Surrogate-model predictions

{"formula": "ceria (CeO2)", "case": "Si at a site normally held by Ce next to C at a site normally held by O", "xc": "surrogate HSE06", "remark": "shallow levels aren't counted", "thermodynamic charge transition level (+2/0) from the valence band [eV]": 2.74}
{"formula": "4H-SiC", "sg": "P63mc", "case": "La occupying one Si site directly beside Ga at a site normally held by Si", "xc": "ML-predicted HSE06", "remark": "shallow levels aren't counted", "E(0/-1) − E_VBM [eV]": 0.88}
{"formula": "silicon", "case": "1NN complex of an interstitial Si atom with one N atom in an interstitial position", "xc": "ML-HSE06", "remark": "shallow levels aren't counted", "energy of the +1/-1 transition above the valence band top [eV]": 1.09}
{"formula": "CaF2", "sg": "Fm-3m", "case": "C_F substitutional defect next to the C-on-F substitution", "xc": "ML-predicted HSE06", "remark": "shallow levels aren't counted", "location of ε(-1/-2) above the valence band edge [eV]": 7.03}
{"formula": "wurtzite AlN", "sg": "P63mc", "case": "Zn on Al's site next to interstitial N", "xc": "ML-HSE06", "remark": "shallow levels aren't counted", "transition level above valence band (-2/-4) [eV]": 5.42}
{"formula": "β-Ga2O3", "sg": "C2/m", "case": "Mo_Ga-S_O complex", "xc": "estimated HSE06", "remark": "shallow levels aren't counted", "energy of the +5/+3 transition above the valence band top [eV]": 0.88}
{"formula": "wurtzite GaN", "case": "Ga at an interstitial site next to the Ga interstitial", "xc": "estimated HSE06", "remark": "shallow levels aren't counted", "+4/+2 level relative to the VBM [eV]": 1.23}
{"formula": "monoclinic ZrO2", "sg": "P21/c", "case": "W on the Zr sublattice immediately neighbouring the Al-on-Zr substitution", "xc": "estimated HSE06", "remark": "shallow levels aren't counted", "ε(+1/0) referenced to the valence band edge [eV]": 3.26}